Machine-learning estimates, not calculations

Task: estimate the surrogate r2SCAN+rVV10 result for hexagonal BN(0001) grown on A-type Nd$_{2}$O$_{3}$(0001).
Answer: separation work 0.27 J/m²

Q: What does surrogate r2SCAN+rVV10 give for tetragonal Sn(101) grown on cubic HfN(100)?
A: The separation work is 1.58 J/m².

Task: estimate the surrogate r2SCAN+rVV10 result for cubic YbHg(100) grown on orthorhombic IrGe(011).
Answer: separation work 2.95 J/m²

Task: estimate the surrogate r2SCAN+rVV10 result for fcc Ag(111) grown on trigonal SrGeTeO$_{6}$(0001) (remark: this method failed a lab check: work of separation).
Answer: separation work 0.4 J/m²

Q: What does surrogate r2SCAN+rVV10 give for P4/mmm CoPt(101) on Fd-3m HfMo2(111)?
A: The separation work is 5.02 J/m².

Task: estimate the surrogate r2SCAN+rVV10 result for MoSi2-type OsAl$_{2}$(101) grown on pyrite-type RuTe$_{2}$(111).
Answer: separation work 2.45 J/m²

Task: estimate the surrogate r2SCAN+rVV10 result for hexagonal Sc$_{5}$Ge$_{3}$(0001) grown on rhombohedral MgTiO$_{3}$(0001) (remark: this method failed a lab check: work of separation).
Answer: separation work 1.98 J/m²

Task: estimate the surrogate r2SCAN+rVV10 result for Ba(110) on Ta-ended Ta2N(0001) (ε-Fe2N structure) (remark: this method has passed no lab check, and failed one on pairs that react).
Answer: ideal work of separation (W$_{sep}$) 2.08 J/m²

Task: estimate the surrogate r2SCAN+rVV10 result for hexagonal Tm(0001) grown on β-Ba$_{2}$TiO$_{4}$(010) (remark: this method failed a lab check: work of separation).
Answer: separation work 1.36 J/m²

Q: What does surrogate r2SCAN+rVV10 give for Pnma BiF3(010) on Fm-3m ScN(100)?
A: The separation work is 0.79 J/m².

Q: What does surrogate r2SCAN+rVV10 give for hexagonal Co(10$\bar{1}$0) grown on tetragonal BaNb$_{4}$O$_{6}$(001)?
A: The separation work is 2.12 J/m².

Task: estimate the surrogate r2SCAN+rVV10 result for cubic Yb(111) grown on orthorhombic SrSn(001).
Answer: separation work 1.28 J/m²

Q: What does surrogate r2SCAN+rVV10 give for Pmn21 TaIrTe4(001) on P63/mmc Nd(0001)?
A: The separation work is 1.78 J/m².

Task: estimate the surrogate r2SCAN+rVV10 result for tetragonal Mo$_{5}$Si$_{3}$(110) grown on tetragonal TiAl(101).
Answer: separation work 3.88 J/m²

Task: estimate the surrogate r2SCAN+rVV10 result for fcc Ag(111) grown on tetragonal TiAl(110).
Answer: separation work 2.41 J/m²

Q: What does surrogate r2SCAN+rVV10 give for bcc Ta(100) grown on tetragonal SrMoO$_{4}$(001) (remark: this method failed a lab check: work of separation)?
A: The separation work is 1.89 J/m².

Task: estimate the surrogate r2SCAN+rVV10 result for orthorhombic Ir$_{2}$Si(001) grown on hexagonal Ru(10$\bar{1}$1).
Answer: separation work 4.58 J/m²

Q: What does surrogate r2SCAN+rVV10 give for L21 Co$_{2}$MnAl(100) grown on tetragonal Ca$_{2}$ZnN$_{2}$(001) (remark: this method failed a lab check: work of separation)?
A: The separation work is 2 J/m².

Q: What does surrogate r2SCAN+rVV10 give for trigonal Ni$_{2}$In$_{3}$(01$\bar{1}$1) grown on tetragonal NbTe$_{4}$(100)?
A: The separation work is 0.94 J/m².

Task: estimate the surrogate r2SCAN+rVV10 result for hexagonal Tm(10$\bar{1}$1) grown on hexagonal Mg(10$\bar{1}$0).
Answer: separation work 1.89 J/m²

Q: What does surrogate r2SCAN+rVV10 give for orthorhombic Ge$_{2}$ON$_{2}$(110) grown on orthorhombic BaCO$_{3}$(101)?
A: The separation work is 1.21 J/m².

Q: What does surrogate r2SCAN+rVV10 give for hexagonal NbN(10$\bar{1}$2) grown on fcc Au(100)?
A: The separation work is 3.83 J/m².

Task: estimate the surrogate r2SCAN+rVV10 result for orthorhombic HfSi(110) grown on WC-type ZrTe(10$\bar{1}$0).
Answer: separation work 0.98 J/m²

Q: What does surrogate r2SCAN+rVV10 give for hexagonal InGaO$_{3}$(0001) grown on hexagonal WSe$_{2}$(0001)?
A: The separation work is 0.23 J/m².